## amorphous GeO2-PbO-Ta2O5-HfO2 (molar ratio 48.4:29.7:9.9:12.1)
ML-r2SCAN with HSE06's shift results
remark: a learned potential made the glass; this method failed a lab check
estimated Tauc gap: 4.37 eV

## TiCd2O4 in P4_322, Nb_Ti, in the growth limit that most favours this defect
ML-r2SCAN with HSE06 band edges results
remark: further charges may be stable
formation energy with Fermi level in mid gap: -0.57 eV

## amorphous Sr59Al28Si13 oxide
ML-r²SCAN results
remark: a learned potential made the glass
formation energy: -3.16 eV/atom

## Ca3Ni2In3 in C2/m, (100) surface
ML-r²SCAN results
work function: 3.03 eV

## Mg2Co8Ge in C2/m, (112) surface
an ML model of the study of adsorption in HSE06+D4 (starting from r2SCAN's structures) results
adsorption energy of CO by HSE06+D4: -2.07 eV

## MnSrKO4 in P2_12_12_1, (101)-oriented surface
ML-r2SCAN+rVV10 results
ionization energy: 3.90 eV

## Ba2GeSe4 in Pnma
ML-r²SCAN results
bulk modulus: 30.8 GPa

## Si26H24CoF2N8O10 in P-1
ML-r2SCAN+rVV10 results
formation energy: -0.95 eV/atom

## Rb2PdF6 in P63mc
ML-HSE06 results
estimated band gap: 4.65 eV

## Zn2BeN2 in I4_1/amd
ML-G0W0 with spin-orbit coupling results
estimated band gap: 2.14 eV

## W6CsN9 in P-62m
ML-r²SCAN results
shear modulus: 54 GPa

## GaPb2SbS5 in Cmc2_1, Ga_Sb
ML-HSE06 results
remark: further charges may be stable
transition level above valence band (+1/0): 0.30 eV

## Pt2TiSc in I2_12_12_1
ML-r²SCAN results
bulk modulus: 167 GPa

## GaCdSrF7 in P2/m
ML-r²SCAN results
static dielectric constant: 8.8

## amorphous Te54S26Sb20
ML-r2SCAN+D3 results
remark: a learned potential made the glass
formation energy: 0.00 eV/atom

## AgBiSnS3 in C2/m
ML-r2SCAN+rVV10 results
hole mass: 0.42 m_e

## IrTm in Pm-3m
ML-r²SCAN results
shear modulus: 53 GPa

## OsRb5Br4Cl2F3 in C2/m
ML-r2SCAN+rVV10 results
hole mass: 13.3 m_e

## amorphous Se83As13Ge4
an ML model of a learned potential results
density: 4.11 g/cm³

## Co3MoHf2 in R-3m
ML-r²SCAN results
estimated band gap: 0.00 eV

## HfBaGeO5 in P-3
ML-r²SCAN results
formation energy: -2.98 eV/atom

## BaAgMg4 in Cmcm
ML-r²SCAN results
plasma frequency: 3.95 eV

## GaP in P6_3mc, As_P, in the growth limit that most favours this defect
ML-r2SCAN with HSE06 band edges results
remark: further charges may be stable
formation energy with Fermi level in mid gap: 0.06 eV

## SnAuCu2 in I-4m2
ML-r²SCAN results
plasma frequency: 7.17 eV